Estimates, from a fitted model

# ML-estimated Debye temperature [K]; ML-estimated compression modulus [GPa]
GeSe₀.₄O₁.₆: 301 36.5
Cs3LaP2O8: 273 44.5
Mg₂Rh: 347 73
Na0.45Li0.15CoO2: 410 94
HoP₀.₀₅As₀.₉₅: 301 87
FeO₆Pr₃: 394 138
Ta₀.₉₅Re₀.₀₅: 268 210
Ho₂PGa₈: 290 78